Estimates from a network trained on simulations for possibly hypothetical materials (not simulated directly)

Calculations on Na2Cr2SbAsS4 (P-1) with ML-r2SCAN + spin-orbit coupling yield a conduction band spin-splitting energy of 0.0 meV.
With ML-r2SCAN + spin-orbit coupling, we obtain for C5Na4N2O7U (P21/c) a conduction band spin-splitting energy of 0.0 meV.
Calculations on LiAgSeF6 (P312) with ML-r2SCAN + spin-orbit coupling yield a conduction band spin-splitting energy of 9.2 meV.
With ML-r2SCAN + spin-orbit coupling, we obtain for Ge5H12AuN3O2 (P21) a conduction band spin-splitting energy of 4.3 meV.
With ML-r2SCAN + spin-orbit coupling, we obtain for Na$_3$Hf$_2$ZrAsP$_2$S$_{12}$ (Pnma, #62) a conduction band spin-splitting energy of 0.0 meV.
Calculations on Ra$_2$HgF$_6$ (Immm, #71) with ML-r2SCAN + spin-orbit coupling yield a conduction band spin-splitting energy of 0.0 meV.
With ML-r2SCAN + spin-orbit coupling, we obtain for Rb3GeO3 (C2/m) a conduction band spin-splitting energy of 0.0 meV.
With ML-r2SCAN + spin-orbit coupling, we obtain for Rb$_3$Ag(SeO$_4$)$_2$ (P$\bar{3}$m1, #164) a conduction band spin-splitting energy of 0.0 meV.